Estimates for ideal, clean interfaces

surrogate r2SCAN+rVV10 predicts that cubic PdCu$_{3}$(100)/tetragonal zirconium silicon sulfide (001) has a separation work of 1.6 J/m².